Within ML-r2SCAN meta-GGA, CoIr4Al3 in P4/mmm is found to have a N(EF) including spin-orbit coupling of 0.23 per eV per atom.